Estimated by a model fitted to DFT

At the ML-predicted r²SCAN+rVV10 level, P4/mmm Ba2Nb5O9(001) on P-6m2 NbN(10-12) shows an interface separation energy of 2.82 J m-2. According to ML-predicted r²SCAN+rVV10, PbFCl-type lanthanum fluorosulfide (001) on a rhombohedral Ba₂NF(0001) substrate has an interface separation energy of 1.13 J m-2. At the ML-predicted r²SCAN+rVV10 level, D03 LaMg₃(111) on a monoclinic lanthanum disilicate (001) substrate (remark: this method failed a lab check: work of separation) shows an interface separation energy of 1.61 J m-2. At the ML-predicted r²SCAN+rVV10 level, CaCu5-type ThIr₅(101̄0) on a tetragonal molybdenum dioxide (100) substrate shows an interface separation energy of 2.48 J m-2. According to ML-predicted r²SCAN+rVV10, I41/amd Sn(101) on P63mc CdBr2(0001) [4H polytype] (remark: this method failed a lab check: work of separation) has an interface separation energy of 0.27 J m-2. At the ML-predicted r²SCAN+rVV10 level, rhombohedral nickel carbide (011̄2) on a tetragonal copper zinc germanium selenide (101) substrate (remark: this method failed a lab check: work of separation) shows an interface separation energy of 2.43 J m-2. At the ML-predicted r²SCAN+rVV10 level, tetragonal dizirconium silicide (101) on an orthorhombic RbO(013) substrate (remark: this method failed a lab check: work of separation) shows an interface separation energy of 0.71 J m-2. At the ML-predicted r²SCAN+rVV10 level, Bi(0001) on Ti-ended Ti3SiC2(0001) (312 MAX structure) (remark: this method has passed no lab check, and failed one on pairs that react) shows a work of interfacial separation per unit area of 2.23 J m-2. At the ML-predicted r²SCAN+rVV10 level, hexagonal scandium diboride (112̄0) on an orthorhombic Pd₇Se₄(010) substrate shows an interface separation energy of 3.94 J m-2. According to ML-predicted r²SCAN+rVV10, hexagonal AuSn(101̄1) on a hexagonal scandium monotelluride (101̄0) substrate has an interface separation energy of 0.78 J m-2. According to ML-predicted r²SCAN+rVV10, Au(001) on SrO(001) (rock salt structure) (remark: this method failed a lab check: a work of adhesion's change between two substrates) has a work of interfacial separation per unit area of 0.92 J m-2. At the ML-predicted r²SCAN+rVV10 level, a film of magnesium(0001) on strontium molybdate (112) (scheelite type) (remark: this method failed a lab check: a work of adhesion's change between two substrates) shows a work of interfacial separation per unit area of 0.71 J m-2. At the ML-predicted r²SCAN+rVV10 level, tetragonal pentamolybdenum trisilicide (100) on a bct indium(110) substrate shows an interface separation energy of 2.59 J m-2. According to ML-predicted r²SCAN+rVV10, Cmcm YSi(010) on P-3m1 HfTe2(0001) has an interface separation energy of 1.21 J m-2. According to ML-predicted r²SCAN+rVV10, tetragonal zinc silicon arsenide (110) on a tetragonal copper aluminum diselenide (110) substrate has an interface separation energy of 1.39 J m-2. At the ML-predicted r²SCAN+rVV10 level, tetragonal Y₂BiO₂(101) on a cubic zirconium dodecaboride (100) substrate shows an interface separation energy of 1.66 J m-2. At the ML-predicted r²SCAN+rVV10 level, hexagonal Ru₇B₃(101̄0) on a cubic V₃Sb(100) substrate shows an interface separation energy of 5.32 J m-2. According to ML-predicted r²SCAN+rVV10, hexagonal zirconium(0001) on a cubic potassium zinc fluoride (110) substrate (remark: this method failed a lab check: work of separation) has an interface separation energy of 2.29 J m-2. According to ML-predicted r²SCAN+rVV10, a film of lanthanum(111) on TaN-terminated tantalum nitride (101̄1) (tungsten carbide structure) (remark: this method has passed no lab check, and failed one on pairs that react) has a work of interfacial separation per unit area of 3.2 J m-2. At the ML-predicted r²SCAN+rVV10 level, cubic ZrMo₂(100) on a kesterite-type CZTS(100) substrate (remark: this method failed a lab check: work of separation) shows an interface separation energy of 3.76 J m-2. According to ML-predicted r²SCAN+rVV10, hexagonal LaCu₂(101̄1) on a cubic lanthanum hexaboride (111) substrate has an interface separation energy of 1.97 J m-2. According to ML-predicted r²SCAN+rVV10, hexagonal Pt₂B(101̄0) on a full-Heusler Co₂FeAl(110) substrate has an interface separation energy of 4.01 J m-2. According to ML-predicted r²SCAN+rVV10, CsCl-type VTc(110) on a cubic pyrochlore calcium pyrotantalate (110) substrate (remark: this method failed a lab check: work of separation) has an interface separation energy of 1.01 J m-2. According to ML-predicted r²SCAN+rVV10, Fm-3m ThN(111) on P63mc AlN(10-10) (remark: this method failed a lab check: work of separation) has an interface separation energy of 2.48 J m-2.